{"formula": "a-B18Co69P13", "xc": "ML-DFT-r2SCAN", "remark": "a learned potential made the glass", "energy of formation [eV atom⁻¹]": -0.08}
{"formula": "CoSrOSe(110) slab", "sg": "P21", "case": "from the bulk band edges", "xc": "ML-DFT-HSE06", "VBM depth below vacuum [eV]": 5.41}
{"formula": "CaMgIr4", "sg": "F-43m", "xc": "ML-DFT-r2SCAN", "predicted band-gap energy [eV]": 0.00}
{"formula": "4H-SiC/Hf0.6Sr0.4O1.6 interface", "xc": "ML-r2SCAN with hybrid band edges", "remark": "a learned potential made the glass; this method failed a lab check", "conduction band offset (CBO, Hf0.6Sr0.4O1.6 relative to 4H-SiC) [eV]": 0.41}
{"formula": "manganese hexafluorozirconate", "sg": "R-3", "case": "T/K = 300", "xc": "ML-r2SCAN+U", "lattice thermal conductivity κl in the absence of isotopic disorder [W/mK]": 1.75}
{"formula": "La9Mn3In3Ag2P2S29", "sg": "P63", "case": "at 300 K", "xc": "ML-DFT-r2SCAN", "lattice thermal conductivity κl in the absence of isotopic disorder [W/mK]": 1.04}
{"formula": "NaBiO3(0001) (R-3) covered by MnIr(110) (P4/mmm)", "xc": "ML-r2SCAN+rVV10", "remark": "this method failed a lab check", "ideal work of separation [J m⁻²]": 3.23}
{"formula": "Si0.0625Ge0.875Sn0.0625–Ge0.3125Si0.6875 heterointerface grown on Ge(110)", "xc": "ML-HSE06+SOC", "remark": "this method failed a lab check", "valence band discontinuity ΔEv (positive if higher in Si0.0625Ge0.875Sn0.0625) [eV]": 0.49}
{"formula": "SnO2(110) (P42/mnm) covered by RbSmO2(10-14) (R-3m), fit 2", "xc": "ML-r2SCAN+rVV10", "remark": "this method failed a lab check", "ideal work of separation [J m⁻²]": 1.09}
{"formula": "melt-quenched amorphous Si0.79P0.09B0.07Y0.05O1.985", "xc": "ML-r2SCAN+rVV10", "remark": "a learned potential made the glass", "Young's modulus [GPa]": 61}
{"formula": "Ni3Sr3Sb4", "sg": "I-43d", "xc": "ML-DFT-r2SCAN", "heat of formation [eV atom⁻¹]": -0.64}
{"formula": "Mn17ZrY(001) slab", "sg": "P1", "xc": "ML-DFT-r2SCAN", "work function [eV]": 3.66}